ML-r2SCAN+rVV10 predicts that OsSnS (P2_1/c, no. 14) (temperature: 300) has a mean lattice thermal conductivity with one isotope of each element at 300 K by the Boltzmann equation in r2SCAN of 12.9 W/(m K).